In4W6N9 in P-6m2
functional: ML-r²SCAN
highest lattice vibrational frequency: 762 1/cm

BBiO3 in No. 33
functional: ML-r²SCAN
highest lattice vibrational frequency: 1424 1/cm

BrI2W in No. 1
functional: ML-r²SCAN+U+rVV10
highest lattice vibrational frequency: 237 1/cm

Ga2GeSe in I-42d
functional: ML-r²SCAN
highest lattice vibrational frequency: 292 1/cm

AsGeSe in No. 52
functional: ML-r²SCAN+rVV10
highest lattice vibrational frequency: 317 1/cm

AgBaLaSTe2 in No. 63
functional: ML-r²SCAN+rVV10
highest lattice vibrational frequency: 249 1/cm

Mg5Ge2SbN5 in Pm-3m
functional: ML-r²SCAN+rVV10
highest lattice vibrational frequency: 691 1/cm

IrMg4PtSi2 in No. 187
functional: ML-r²SCAN
highest lattice vibrational frequency: 397 1/cm

As2MgN12 in No. 53
functional: ML-r²SCAN
highest lattice vibrational frequency: 2180 1/cm

AgAl6Au2F3O9 in No. 11
functional: ML-r²SCAN+rVV10
highest lattice vibrational frequency: 894 1/cm

DyRbTe3Zn in No. 63
functional: ML-r²SCAN+rVV10
highest lattice vibrational frequency: 196 1/cm

Ca2S4Ti in No. 65
functional: ML-r²SCAN
highest lattice vibrational frequency: 369 1/cm

Ga6O8Ti in No. 225
functional: ML-r²SCAN+U
highest lattice vibrational frequency: 716 1/cm

Y3FeO6 in Cmc21
functional: ML-r²SCAN+U
highest lattice vibrational frequency: 672 1/cm

KLaW2O8 in P1
functional: ML-r²SCAN
highest lattice vibrational frequency: 967 1/cm

Fe14H8Li2O4 in No. 14
functional: ML-r²SCAN+rVV10
highest lattice vibrational frequency: 1661 1/cm

Sc4Sr in No. 139
functional: ML-r²SCAN
highest lattice vibrational frequency: 236 1/cm

AgBO2 in No. 167
functional: ML-r²SCAN
highest lattice vibrational frequency: 1501 1/cm

CrO6VW in No. 113
functional: ML-r²SCAN
highest lattice vibrational frequency: 832 1/cm

C5Pd3Ta2 in No. 166
functional: ML-r²SCAN
highest lattice vibrational frequency: 1006 1/cm

SeZr2 in No. 12
functional: ML-r²SCAN
highest lattice vibrational frequency: 244 1/cm

CaAl2O4 in P3m1
functional: ML-r²SCAN
highest lattice vibrational frequency: 911 1/cm

Ir2Sn3Ti3 in No. 189
functional: ML-r²SCAN
highest lattice vibrational frequency: 292 1/cm

Ag4As4KRb7 in No. 4
functional: ML-r²SCAN+rVV10
highest lattice vibrational frequency: 227 1/cm